Formula & Symmetry & System & Theory & Remark & Result \\
\hline
amorphous In65Ga24Hf11 oxide & - & - & ML-r2SCAN+rVV10 & a learned potential made the glass & Young's modulus of elasticity 114 GPa \\
tetragonal CuCrTeO$_{6}$ & P4$_{2}$nm & T = 300 K & ML-r2SCAN+U & - & lattice thermal conductivity κ$_{l}$ in the absence of isotopic disorder 19.6 W/mK \\
interface of In$_{x}$Ga$_{1-x}$As (x = 0.375) with In$_{0.125}$Al$_{0.875}$As$_{0.6875}$P$_{0.3125}$ on a (001) InP substrate & - & - & ML-HSE06 + SOC & this method failed a lab check & conduction band discontinuity ΔE$_{c}$ (positive if higher in In$_{0.125}$Al$_{0.875}$As$_{0.6875}$P$_{0.3125}$) 0.56 eV \\
trigonal Ag3Sb2Sm & P-3m1, no. 164 & Ag/Sm site exchange, charge: 0 & ML-DFT-r2SCAN & - & E$_{f}$ (close antisite pair) 1.74 eV \\
tetragonal FeRbSe$_{2}$ (iron rubidium selenide) & I$\bar{4}$2d & interstitial iron (Fe$_\text{i}$) diffusion, path: the easiest & ML-r2SCAN on a learned potential's paths & - & E$_{m}$ 0.68 eV \\
Ni$_{3}$Ge/SiGe(110) Schottky junction & - & - & ML-r2SCAN with HSE06 band edges & this method failed a lab check & n-SBH 0.67 eV \\
orthorhombic TaPO & Immm & oxygen vacancy migration, path: the easiest & ML-r2SCAN on a learned potential's paths & - & E$_{m}$ 1.52 eV \\
monoclinic LiMgAg$_{3}$ intermetallic & P2$_{1}$/m & (10$\bar{1}$)-oriented surface & ML-DFT-r2SCAN & - & specific surface energy 0.89 J/m² \\
tetragonal La$_{5}$Sc$_{3}$Zn$_{4}$Ga$_{2}$ intermetallic & P4/mmm & (111)-oriented surface & ML-DFT-r2SCAN & - & specific surface energy 1.09 J/m² \\
tetragonal CPN$_{2}$ & I$\bar{4}$2d & - & ML-DFT-HSE06 & - & estimated energy band gap 2.71 eV \\
P4/nmm PbClF(001) on Fm-3m La(110), fit 3 & - & - & ML-r2SCAN+rVV10 & this method failed a lab check & work of separation W$_{sep}$ 1.49 J/m² \\
melt-quenched amorphous Al$_{0.48}$Ti$_{0.33}$Si$_{0.15}$La$_{0.04}$O$_{1.74}$ & - & - & ML-DFT-r2SCAN & a learned potential made the glass & dielectric constant κ (static) 12.6 \\
monoclinic Nb$_{2}$Te$_{3}$ (niobium telluride) & C2/m & - & ML-DFT-r2SCAN & - & estimated energy band gap 0.00 eV \\
(101)-oriented tetragonal Ga$_{2}$SiTe surface & I$\bar{4}$2d & from the bulk band edges & ML-r2SCAN+rVV10 & - & VBM depth below vacuum 4.72 eV \\
rhombohedral La$_{3}$Rh$_{2}$ intermetallic & R$\bar{3}$ & (11$\bar{2}$0)-oriented surface & ML-DFT-PBEsol & - & WF 2.68 eV \\
P63/mmc Mg(0001) on Pnnm CuSe2(010) & - & - & ML-r2SCAN+rVV10 & this method failed a lab check & work of separation W$_{sep}$ 2.15 J/m² \\
Al$_{3}$Sc(111) on a Li$_{3}$PO$_{4}$(010) substrate & - & - & ML-r2SCAN+rVV10 with HSE06 band edges & - & n-SBH 3.66 eV \\
Ba4As2Se & I-42d & (310) surface & ML-DFT-r2SCAN & - & specific surface energy 0.57 J/m² \\
CsHF2 & I4/mcm & H and Cs on each other's sites, charge: 0 & ML-DFT-r2SCAN & - & E$_{f}$ (close antisite pair) 3.26 eV \\
film of tetragonal NbP(103) on ζ-Fe2N-type W$_{2}$C(010) & - & - & ML-r2SCAN+rVV10 & this method failed a lab check & work of separation W$_{sep}$ 3.78 J/m² \\
cubic Pt$_{3}$In$_{8}$Ga intermetallic & Pm$\bar{3}$m & - & ML-DFT-r2SCAN & - & enthalpy of formation -0.47 eV/atom \\
TiTa4Nb4 & I4/mmm & (116) surface & ML-r2SCAN+rVV10 & - & specific surface energy 2.74 J/m² \\
BeHgSe2 & P3m1 & Se on Hg's site & ML-DFT-HSE06 & further charges may be stable & donor level (0/+) above E$_{v}$ 0.28 eV \\
monoclinic Li$_{3}$Sm$_{9}$Mg$_{2}$Ga$_{4}$Sn$_{3}$S$_{29}$ & Cc & - & ML-DFT-r2SCAN & 4f levels left out & estimated energy band gap 2.39 eV \\
(114)-oriented tetragonal Ba$_{15}$Pt$_{5}$Se$_{4}$O$_{16}$ surface & P4$_{2}$/m & - & ML-DFT-r2SCAN & - & VBM depth below vacuum 2.69 eV \\
trigonal CsTlZrF$_{6}$ (cesium thallium zirconium fluoride) & P312 & - & ML-DFT-r2SCAN & - & total (electronic + ionic) dielectric constant 8.6 \\
melt-quenched amorphous S$_{0.56}$As$_{0.27}$Ge$_{0.17}$ & - & - & an ML model of a learned potential & - & ρ 2.94 g/cm³ \\
LaTi2Nb3 & Cmmm & (130) surface & ML-DFT-PBEsol & - & specific surface energy 1.55 J/m² \\
interface of β-AlIn$_{x}$Ga$_{1-x}$O$_{3}$ (x = 0.25) with β-Al$_{1.5}$In$_{0.25}$Ga$_{0.25}$O$_{3}$ on a (010) β-Al$_{0.25}$In$_{0.25}$Ga$_{1.5}$O$_{3}$ substrate & - & - & an ML model of a dielectric-dependent hybrid + SOC & this method failed a lab check & conduction band discontinuity ΔE$_{c}$ (positive if higher in β-Al$_{1.5}$In$_{0.25}$Ga$_{0.25}$O$_{3}$) 0.34 eV \\
interface of Al$_{0.625}$Ga$_{0.375}$As$_{0.1875}$Sb$_{0.8125}$ with In$_{0.125}$Ga$_{0.875}$As$_{0.4375}$Sb$_{0.5625}$ on a (001) AlAs substrate & - & - & ML-HSE06 + SOC & this method failed a lab check & valence band discontinuity ΔE$_{v}$ (positive if higher in Al$_{0.625}$Ga$_{0.375}$As$_{0.1875}$Sb$_{0.8125}$) -0.06 eV \\
rhombohedral ZnSiF$_{6}$ & R$\bar{3}$ & - & ML-DFT-r2SCAN & - & bulk elastic modulus 36.8 GPa \\
amorphous Ti52Zr31Al17 oxide & - & - & ML-r2SCAN+rVV10 & a learned potential made the glass & formation energy per atom -3.41 eV/atom \\